Output of a DFT surrogate (not first-principles results).

Calculations on Na3ScMo2O9 (Cm) with ML-r²SCAN+U yield a shear modulus of 23.5 GPa. With ML-DFT (r2SCAN), we obtain for La4Si3Ni8Ge2B3 (Pmmm) a bulk modulus of 127 GPa.